Machine-learning estimates, not calculations

GaP in F-43m, C migration by the vacancy mechanism, zinc-blende, on P's site, paired with a vacancy of P, charge -2
functional: ML-r2SCAN
rate-limiting migration barrier: 2.63 eV